Output of a DFT surrogate for known or invented materials (not simulated directly):

We ran ML-DFT-r2SCAN on the (103) face of triclinic MgAlNi₂Pd₄ (P1̄) and found that its WF is 4.48 eV.
We ran ML-r²SCAN+rVV10 on bilayer TaPSe3 (remark: this method failed a lab check) and found that its work of separation W_sep is 0.307 J/m^2.